Machine-learning estimates, not calculations

Cmcm Hf₃AlN (010)/Fm3̄m YH₂ (110) stack by ML-predicted r2SCAN+rVV10 → work of separation 1.98 J/m2
P6₃/mmc Lu (101̄0)/Pbca HfO₂ (011) stack by ML-predicted r2SCAN+rVV10 (remark: this method failed a lab check: work of separation) → work of separation 2.73 J/m2
P63/mmc Mg(10-11) on P63/mmc TiSe(10-10) by ML-predicted r2SCAN+rVV10 → work of separation 0.96 J/m2
F4̄3m AlAs (100)/F4̄3m ZnSe (100) stack by ML-predicted r2SCAN+rVV10 → work of separation 2.34 J/m2
Im-3m Cs(111) on P63/mmc WSe2(0001) by ML-predicted r2SCAN+rVV10 (remark: this method failed a lab check: work of separation) → work of separation 0.46 J/m2
Fm-3m Cu(111) on P63/mcm Nb5N6(0001) by ML-predicted r2SCAN+rVV10 → work of separation 2.29 J/m2
LiCl (001) (rock salt type)–Ni (001) interface by ML-predicted r2SCAN+rVV10 (remark: this method failed a lab check: a work of adhesion's change between two substrates) → work of separation 0.61 J/m2
I4/mcm Ni₂B (101)/C2/c GdNbO₄ (110) stack by ML-predicted r2SCAN+rVV10 (remark: this method failed a lab check: work of separation) → work of separation 1.33 J/m2
Pmmn CuTe (001)/P4/mmm MnIr (112) stack by ML-predicted r2SCAN+rVV10 → work of separation 1.48 J/m2
Pm3̄m BaMoO₃ (100)/Im3̄m W (100) stack by ML-predicted r2SCAN+rVV10 → work of separation 3.61 J/m2
Cmcm SrSn (111)/Cmcm TaB (010) stack by ML-predicted r2SCAN+rVV10 → work of separation 3.1 J/m2
Ni(001) on Nb2C(01−12) (anti-CdI2 structure) by ML-predicted r2SCAN+rVV10 (remark: this method has passed no lab check, and failed one on pairs that react) → work of separation 4.03 J/m2